Predictions of a model fitted to DFT (not simulated directly)

compound, space group, method, hole eff. mass [m_e]
MnH6C4O5, P21, ML-r2SCAN+U, 15